Task: estimate the ML-r²SCAN with HSE06's shift result for Al<sub>0.84</sub>Sr<sub>0.1</sub>Mg<sub>0.06</sub>O<sub>x</sub>N<sub>y</sub> glass (N/(N+O) = 0.43) (remark: a learned potential made the glass; this method failed a lab check).
Answer: predicted E<sub>Tauc</sub> 4.09 eV